# Surrogate-model predictions for known or invented materials (not calculations)

BaCaGeO3 (C2/m) was studied in ML-HSE06, where its clamped-ion dielectric permittivity ε(∞) equals 4.10.
SrTe2 (Pnma) was studied in ML-HSE06, where its clamped-ion dielectric permittivity ε(∞) equals 10.7.
CsCO (I-4m2, no. 119) was studied in ML-HSE06, where its clamped-ion dielectric permittivity ε(∞) equals 2.62.
Sr₂PbO₄ (Pbam, no. 55) was studied in ML-HSE06, where its clamped-ion dielectric permittivity ε(∞) equals 4.00.
Within ML-r²SCANh, Ca₂I₃Cl₃ (C2, no. 5) is found to have a clamped-ion dielectric permittivity ε(∞) of 3.33.
Cr2VO5 (I41/amd) was studied in ML-r²SCAN+U, where its clamped-ion dielectric permittivity ε(∞) equals 5.43.
Li8SiP4 (P42mc) was studied in ML-r2SCAN, where its r2SCAN high-frequency relative permittivity equals 6.46.
Within ML-r2SCAN, C₈H₁₂ClNO₂ (Cc, no. 9) is found to have a clamped-ion dielectric permittivity ε(∞) of 2.66.
Within ML-r2SCAN, Na2Se (Fm-3m) is found to have a clamped-ion dielectric permittivity ε(∞) of 3.49.
Zr₂Al₂O₇ (C2/m, no. 12) was studied in ML-HSE06, where its clamped-ion dielectric permittivity ε(∞) equals 3.32.
Ag₂BeGeO₄ (I-4, no. 82) was studied in ML-HSE06, where its clamped-ion dielectric permittivity ε(∞) equals 3.90.
Within ML-r2SCAN, CaSbO₄ (P-1, no. 2) is found to have a r2SCAN high-frequency relative permittivity of 3.44.
Within ML-r2SCAN, Nb2Mo3O14 (C2) is found to have a r2SCAN high-frequency relative permittivity of 4.92.
Within ML-HSE06, Cu2CdSnS4 (R-3) is found to have a clamped-ion dielectric permittivity ε(∞) of 7.37.
Within ML-HSE06, Ba₂SiO₄ (Pnma, no. 62) is found to have a clamped-ion dielectric permittivity ε(∞) of 3.22.
GaVF₃ (Imma, no. 74) was studied in ML-HSE06, where its clamped-ion dielectric permittivity ε(∞) equals 3.25.